A fitted model's guesses for known or invented materials (not first-principles results)

We ran ML-r2SCAN+rVV10 on Sb (0001) on a zinc blende-type BN (110) substrate (remark: this method failed a lab check) and found that its W_sep is 0.28 J/m². When Pb (001) on an Al-terminated AlB2 (0001) substrate is calculated with ML-r2SCAN+rVV10 (remark: this method failed a lab check), the W_sep is 1.02 J/m². We ran ML-r2SCAN+rVV10 on Hf (0001) on a NbC (001) substrate (remark: this method failed a lab check) and found that its W_sep is 3.67 J/m². When Pt3Sn(111) on CaWO4(001) (scheelite structure) is calculated with ML-r2SCAN+rVV10 (remark: this method failed a lab check), the W_sep is 0.50 J/m². We ran ML-r2SCAN+rVV10 on Au (111) on a V-terminated V2AlC (0001) substrate (remark: this method failed a lab check) and found that its W_sep is 4.22 J/m². When CuZn (110) on a NiGe (111) substrate is calculated with ML-r2SCAN+rVV10 (remark: this method failed a lab check), the W_sep is 2.47 J/m². We ran ML-r2SCAN+rVV10 on Mo (110) on a BaO (001) substrate (remark: this method failed a lab check) and found that its W_sep is 1.18 J/m². We ran ML-r2SCAN+rVV10 on Cr (110) on a ZrSi (111) substrate (remark: this method failed a lab check) and found that its W_sep is 3.58 J/m².